Machine-learning estimates, not calculations

F-43m BeS(110) on P-3m1 Nd2O3(0001) by ML-estimated r2SCAN+rVV10 -> work of separation per unit area 1.1 J/m²
P63/mmc K3Sb(0001) on I41/amd YPO4(100) by ML-estimated r2SCAN+rVV10 -> work of separation per unit area 0.5 J/m²
YAg(110) deposited on Mo2N(101) by ML-estimated r2SCAN+rVV10 -> work of separation per unit area 3.2 J/m²
Pm-3m UO3(100) on I-4 Cu2ZnSnSe4(100) by ML-estimated r2SCAN+rVV10 -> work of separation per unit area 0.7 J/m²